A fitted model's guesses for known or invented materials (not calculations).

K (110) coating on Hf-terminated SrHfO3 (010) by ML-r²SCAN+rVV10 with HSE06 band edges => n-SBH 0.78 eV
Sc5Ge3 in P63/mcm by ML-r2SCAN meta-GGA => ωp 1.74 eV